Rough figures, taken from calculations and perturbed at random

Compound, Space group, Case, Method, Remark, Result
Ir, Fm-3m, "vacancy-mediated In_Ir (V_Ir partner), fcc", approximate r2SCAN, -, activation energy for migration (in all three dimensions) 3.02 eV
zinc-blende GaP, -, "Au_i, q = +1", approximate HSE06, -, activation energy for migration (in all three dimensions) 0.23 eV
orthorhombic YF3, -, O substituting F and migrating via a F vacancy carrying total charge 0, approximate r2SCAN, -, migration barrier (in all three dimensions) 0.66 eV
wurtzite ZnO, -, Sb in interstitial configuration [+3], approximate HSE06, "In r2SCAN a form with the displaced host atom further from the guest, or the host further rearranged, lies up to 0.3 eV below the lowest compact form", migration barrier (within the (0 0 1) plane) 0.97 eV